At the ML-DFT (r2SCAN) level, K₃ZnB₅O₁₀ (space group #18) shows a r2SCAN electronic dielectric constant of 2.33.

At the ML-r2SCAN+rVV10 level, amorphous Sn50Mg25In25 oxide (remark: a learned potential made the glass) shows a density ρ of 6.07 g/cc.

At the ML-hybrid DFT (HSE06) level, Tl₃SbF₆ (space group #186) shows a predicted band gap of 3.83 eV.

At the ML-r2SCAN+rVV10 with HSE06 band edges level, a Cr₃C₂(001) contact on AgGaSe₂(110) (remark: this method failed a lab check) shows a φBn of -0.07 eV.